These calculated values have been blurred a little, so none is exact

Task: estimate the approximate HSE06 result for a vacancy on the Ga sublattice and S on the N sublattice on neighbouring sites in wurtzite GaN (remark: S_N–v_Ga can rearrange into a lower defect).
Answer: fixed-charge binding energy (q = -1) 2.18 eV

Q: What does approximate HSE06 give for La in place of one Hf atom in HfZrO4 (Pc) (an ordered alloy) (remark: the host may rearrange around La_Hf(+1); the host may rearrange around La_Hf(+2))?
A: The transition level above valence band (+2/+1) is 0.01 eV.

Task: estimate the approximate r2SCAN result for interstitial C carrying total charge 0 in BN (hexagonal, unpaired electrons: 2).
Answer: diffusion barrier (within the (0 0 1) plane) 0.73 eV

Q: What does approximate HSE06 give for a complex of Sn at a Hf site and a Ti_Hf substitution in monoclinic HfO2?
A: The binding energy (positive if they attract) (Sn_Hf(-2) + Ti_Hf(-1) → Sn_Hf–Ti_Hf(-3)) is 0.01 eV.